Estimates, from a fitted model

# ML-estimated E_g [eV]; ML-estimated heat conductivity [W/(m K)]
SrCu2SiSe4 | 2.44 0.75
Ba3 O16 P4 Tb2 | 6.88 1.7
Sr₈.₀₀₇Ge₂.₀₄₃Bi₇.₉₄₉Se₂₃.₉Te₀.₁ | 0.69 0.46
NaYTe3O8 | 3.83 1.3
BaBr0.5F0.5I | 5.33 0.8
Fe3 H2 K2 O10 V2 (space group C2/m, No. 12) | 1.63 2.5
SbBr3Cl8 | 2.14 1.0
I6 Na1 Rb2 Sc1 | 2.83 0.54